crystal & space group & case & functional & remark & result \\
\hline
AuAg$_3$In$_{12}$Ho$_8$ & Fmm2, No. 42 & In/Ag site exchange, charge: 0 & ML-r2SCAN & - & energy to exchange two nearby atoms 0.27 eV \\
Pm-3m BaSnO3(100) on R-3m Y2C(0001) & - & - & ML-r2SCAN+rVV10 & this method failed a lab check & work of separation 3.82 J/m² \\
amorphous Mg55Ta33Si8Ti4 oxide & - & - & ML-r2SCAN & a learned potential made the glass & formation energy -2.96 eV/atom \\
Al$_2$SiS & I$\bar{4}$2d, No. 122 & - & ML-HSE06 & - & electronic permittivity 8.3 \\
Al (100)–single-layer PtSe$_2$ interface & - & - & ML-r2SCAN+rVV10 & - & unrelaxed work of separation 0.62 J/m² \\
amorphous Y66Te34 oxide & - & - & an ML model of a learned potential & - & density 5.00 g/cm³ \\
CrV$_4$ & R$\bar{3}$m, No. 166 & - & ML-HSE06 & - & estimated band gap 0.00 eV \\
InNi$_6$Ta & P6$_3$/mmc, No. 194 & neutral In vacancy defect, In-rich growth conditions & ML-r2SCAN & - & formation energy 2.37 eV \\
RuN$_3$H$_6$OCl$_3$ & P2$_1$/c, No. 14 & - & ML-r2SCAN+rVV10 & - & estimated band gap 2.02 eV \\
Sc$_2$CaSe$_4$ & P$\bar{6}$2m, No. 189 & Ca/Se site exchange, charge: 0 & ML-r2SCAN+rVV10 & - & energy to exchange two nearby atoms 6.87 eV \\
NbTi$_3$B$_4$ & Pm, No. 6 & - & ML-r2SCAN & - & bulk modulus 229 GPa \\
Al$_2$Ca$_3$Na$_2$Cl$_{14}$ & P2$_1$, No. 4 & - & ML-r2SCAN & - & mean electron effective mass 0.53 electron masses \\